Properties predicted by machine learning for real and hypothetical materials:

ML-r2SCAN+rVV10 with HSE06 band edges gives the hexagonal CuI(10-10)/BaAu2P4(001) heterojunction a VBM of CuI relative to BaAu2P4 of -0.16 eV.

ML-r2SCAN+rVV10 predicts that amorphous Ge52Sb6Te32Se10 (remark: a learned potential made the glass) has a Young's modulus of 34.4 GPa.

ML-r2SCAN+rVV10 gives amorphous WAsSe (atomic ratio W:As:Se = 43:38:19) (remark: a learned potential made the glass) a material density of 10.13 g/cm³.

ML-GGA-PBEsol gives Ti3Si in P-3m1 a bulk modulus of 137 GPa.